Surrogate-model predictions

Within ML-r2SCAN+rVV10, Pt(001) on NiSi(210) (MnP structure) (remark: this method has passed no lab check, and failed one on pairs that react) is found to have an interfacial work of separation of 4.2 J/m².
Within ML-r2SCAN+rVV10, P-6m2 ZrTe(10-10) on P-3m1 Ho2O2Se(01-11) (remark: this method failed a lab check: work of separation) is found to have an interfacial work of separation of 0.42 J/m².
Within ML-r2SCAN+rVV10, bcc Ta (110) on tetragonal Fe2B (101) is found to have an interfacial work of separation of 4.74 J/m².
Within ML-r2SCAN+rVV10, P63/mmc Ti2AlN(0001) on I-4 ZnGa2S4(100) (remark: this method failed a lab check: work of separation) is found to have an interfacial work of separation of 2.68 J/m².
Within ML-r2SCAN+rVV10, Cmcm CsCuO(100) on P4/mmm K2PdCl4(001) is found to have an interfacial work of separation of 0.52 J/m².
P6/mmm TaB2(10-11) on P6/mmm YCu5(11-21) was studied in ML-r2SCAN+rVV10, where its interfacial work of separation equals 3.22 J/m².
Fe(110) on MgB2(10−11) (aluminium diboride structure) was studied in ML-r2SCAN+rVV10 (remark: this method has passed no lab check, and failed one on pairs that react), where its interfacial work of separation equals 4.01 J/m².
Within ML-r2SCAN+rVV10, the MgB2 (10−11) (aluminium diboride type)–W (110) interface (remark: this method has passed no lab check, and failed one on pairs that react) is found to have an interfacial work of separation of 4.27 J/m².
hexagonal BN (0001) on orthorhombic Sc2Se3 (001) was studied in ML-r2SCAN+rVV10, where its interfacial work of separation equals 0.28 J/m².
P4/mmm MnIr(101) on I41md NbAs(101) was studied in ML-r2SCAN+rVV10, where its interfacial work of separation equals 3.25 J/m².
fcc Au (110) on cubic NbC (100) was studied in ML-r2SCAN+rVV10, where its interfacial work of separation equals 1.8 J/m².
Within ML-r2SCAN+rVV10, tetragonal Nb5Se4 (110) on trigonal Hf2N2S (01-11) (remark: this method failed a lab check: work of separation) is found to have an interfacial work of separation of 1.5 J/m².
monoclinic Nb2Se (001) on tetragonal NbP (001) was studied in ML-r2SCAN+rVV10, where its interfacial work of separation equals 3.14 J/m².
Within ML-r2SCAN+rVV10, tetragonal Zr5Te4 (110) on hexagonal AlN (10-10) (remark: this method failed a lab check: work of separation) is found to have an interfacial work of separation of 1.06 J/m².
Within ML-r2SCAN+rVV10, orthorhombic ScGe (111) on rhombohedral CuInO2 (01-12) (remark: this method failed a lab check: work of separation) is found to have an interfacial work of separation of 1.27 J/m².
Within ML-r2SCAN+rVV10, I4/mmm ZrH2(101) on Pm-3m ZrRu(111) is found to have an interfacial work of separation of 3.02 J/m².
Within ML-r2SCAN+rVV10, P-1 HfZrO4(001) [baddeleyite (001)] on Cmc21 Ca3Ti2O7(110) is found to have an interfacial work of separation of 2.24 J/m².
cubic YbHg (110) on cubic LuNiSb (110) was studied in ML-r2SCAN+rVV10 (remark: this method failed a lab check: work of separation), where its interfacial work of separation equals 2.04 J/m².
bcc K (100) on cubic FeNi3 (100) was studied in ML-r2SCAN+rVV10, where its interfacial work of separation equals 1.1 J/m².
Within ML-r2SCAN+rVV10, orthorhombic Pd3S (001) on 1T'-MoTe2 (001) is found to have an interfacial work of separation of 1.28 J/m².
Within ML-r2SCAN+rVV10, rock-salt NdS (100) on rhombohedral Ni3Se2 (10-11) is found to have an interfacial work of separation of 1.6 J/m².
C49 ZrSi2 (021) on tetragonal LaOF (101) was studied in ML-r2SCAN+rVV10 (remark: this method failed a lab check: work of separation), where its interfacial work of separation equals 1.06 J/m².
Pm-3m FeRh(110) on I4/mmm Pa(101) was studied in ML-r2SCAN+rVV10, where its interfacial work of separation equals 4.01 J/m².
Within ML-r2SCAN+rVV10, the LiNbO3 (11−20) (lithium niobate type)–Au (001) interface (remark: this method failed a lab check: a work of adhesion's change between two substrates) is found to have an interfacial work of separation of 0.67 J/m².